Estimates, from a fitted model

entry: Na9Sr2As5Se14 | ML-estimated linear thermal expansion coefficient | 24.9 10⁻⁶/K
entry: K11Ga6Bi9 | ML-estimated linear thermal expansion coefficient | 29.3 10⁻⁶/K